Machine-learning estimates:

ML-r2SCAN predicts that Gd₂Hf₂O₅S₂ (space group I4/mmm, tetragonal) has an electronic contribution to the dielectric constant of 4.97.

ML-HSE06 gives Mg₂As₂O₇ (space group C2/m, monoclinic) an electronic contribution to the dielectric constant of 2.90.

ML-r2SCAN predicts that ZnBeS₂ (space group I-42d, tetragonal) has an electronic contribution to the dielectric constant of 5.23.

ML-r2SCAN gives LiAl₂PN₄ (space group Pmn2₁, orthorhombic) a high-frequency dielectric constant ε∞ (r2SCAN) of 4.03.

ML-PBEsol+U, on the structure from r²SCAN+U gives BiNbO₄ (space group C2/c, monoclinic) an electronic contribution to the dielectric constant of 6.76.

ML-r2SCAN gives BaZnSb2O5 (space group P4mm) an electronic contribution to the dielectric constant of 4.69.

ML-r2SCAN predicts that SrCaZn₂F₈ (space group I-4, tetragonal) has an electronic contribution to the dielectric constant of 2.26.

ML-r²SCAN and r²SCAN+rVV10 predicts that Cs₂Cd₃S₄ (space group Ibam, orthorhombic) has an electronic contribution to the dielectric constant of 4.44.